Estimates for ideal, clean interfaces

Crystal & Functional & Remark & Work of interfacial separation [J/m²] \\
\hline
NbN (100) [Fm$\bar{3}$m] deposited on CdAs$_{2}$O$_{6}$ (10$\bar{1}$0) [P$\bar{3}$1m] & ML-estimated r2SCAN+rVV10 & this method failed a lab check: work of separation & 3.17 \\
Fm-3m Al(100) on Pm-3m TmAu(110) & ML-estimated r2SCAN+rVV10 & - & 2.25 \\
VNi$_{3}$ (001) [I4/mmm] deposited on ZnSe$_{2}$ (110) [Pa$\bar{3}$] & ML-estimated r2SCAN+rVV10 & this method failed a lab check: work of separation & 2.99 \\
Pnma SrCaGe(001) on R-3m KLaTe2(0001) & ML-estimated r2SCAN+rVV10 & - & 0.65 \\